Properties predicted by machine learning for real and hypothetical materials (not first-principles results):

When Ba on Zn's site in Cu2ZnSiS4 [Pmn21] is calculated with ML-DD-RSH-CAM (remark: further charges may be stable), the (0/+1) charge transition level above the VBM is 0.43 eV.
When GaHfPd2 (20-21) [P63/mmc, no. 194] is calculated with ML-r²SCAN, the electron work function is 4.15 eV.
We ran ML-GGA-PBEsol on C2Ge2TaTi2 [P42/mmc, no. 131] and found that its bulk elastic modulus is 185 GPa.
We ran ML-r²SCAN on C12H12N2O5S [P-1] and found that its ε(0) is 4.30.
We ran ML-r²SCAN on amorphous ZrO2 with a crystalline AuSi overlayer (remark: a learned potential made the glass; this method failed a lab check) and found that its EWF is 4.05 eV.
When a Li atom occupying a Mg lattice site in Mg3SSe2 [Cc, no. 9] is calculated with ML-r²SCAN+rVV10 with HSE06 band edges (remark: further charges may be stable), the (−1/0) charge transition level above the VBM is 1.25 eV.
We ran ML-HSE06 + spin-orbit coupling on In0.3125Al0.5Ga0.1875As/GaAs0.6875P0.3125 on GaAs(001) (remark: this method failed a lab check) and found that its conduction band offset Ec(second layer) − Ec(first layer) is -0.01 eV.
When Ag/Hg site exchange in AgHg2S4 [Fd-3m, no. 227] (charge: 0) is calculated with ML-r²SCAN, the swap energy ΔE_swap for two nearby atoms is 0.06 eV.
When a dilute Al impurity in Ti [P63/mmc, no. 194] is calculated with ML-r²SCAN, the heat of solution ΔH_sol from the pure element is -1.01 eV.
When amorphous BeHfO3 on GaAs is calculated with ML-r²SCAN with hybrid band edges (remark: a learned potential made the glass; this method failed a lab check), the conduction band offset Ec(insulator) − Ec(semiconductor) is 2.48 eV.
We ran ML-r²SCAN on amorphous SiO2 with a La3Sb overlayer (remark: a learned potential made the glass; this method failed a lab check) and found that its EWF is 3.12 eV.
We ran an ML model of a dielectric-dependent hybrid + spin-orbit coupling on the junction between Sr0.5Pb0.5Zr0.25Ti0.75O3 and Sr0.5Pb0.5Sn0.75Ge0.25O3 grown on Ba0.5Sr0.5ZrO3(001) (remark: this method failed a lab check) and found that its valence band offset Ev(first layer) − Ev(second layer) is 0.41 eV.
We ran ML-r²SCAN+rVV10 on C4H3Sb3O [Pna21] and found that its me* is 1.06 m_0.
We ran ML-HSE06 + spin-orbit coupling on the junction between In0.5Al0.1875Ga0.3125As and In0.3125Al0.6875As grown on InSb(001) (remark: this method failed a lab check) and found that its valence band offset Ev(first layer) − Ev(second layer) is 0.16 eV.
We ran ML-DD-RSH-CAM on a Mo atom occupying a Sn lattice site in CdF6Sn [R-3, no. 148] (remark: further charges may be stable) and found that its (0/+1) charge transition level above the VBM is 6.06 eV.
We ran ML-r²SCAN on NbPd3 on top of Ga2AsP (001) and found that its interface energy E_int is 0.56 J/m².
When LuCl2 [P63/mmc] is calculated with ML-r²SCAN, the electronic contribution to the dielectric constant from r2SCAN is 4.89.
When ZnIn4Te9As12 [P-1] (temperature: 300) is calculated with ML-r²SCAN, the directionally averaged lattice thermal conductivity κl at 300 K for a monoisotopic composition (Peierls–Boltzmann equation, r2SCAN) is 1.11 W/m·K.
We ran ML-HSE06 + spin-orbit coupling on the junction between In0.5Ga0.5P and AlAs0.5Sb0.5 grown on In0.375Ga0.625As(001) (remark: this method failed a lab check) and found that its valence band offset Ev(first layer) − Ev(second layer) is -0.38 eV.
We ran ML-r²SCAN on amorphous Al2O3 with a crystalline Ta3WC4 overlayer (remark: a learned potential made the glass) and found that its rigid work of separation is 1.33 J/m².
We ran ML-r²SCAN+rVV10 on a cubic TbAs (100)/orthorhombic As2O5 (100) junction (remark: this method failed a lab check) and found that its work of separation is 1.99 J/m².
When Cd2OS [P-4m2, no. 115] (carriers: both) is calculated with ML-HSE06 with spin-orbit coupling where it matters, over all directions, the me* is 0.141 m_0.
When an amorphous Zn0.9Al0.1O1.05/InGaAs2 gate stack is calculated with ML-r²SCAN with hybrid band edges, after melting in r²SCAN (remark: this method failed a lab check), the conduction band offset Ec(insulator) − Ec(semiconductor) is 0.52 eV.
When AsCo2Ge2La4Pd9 (331) [Fm-3m, no. 225] is calculated with ML-BEEF-vdW, on RPBE's structures, the BEEF-vdW-computed energy of adsorption for OH is -1.46 eV.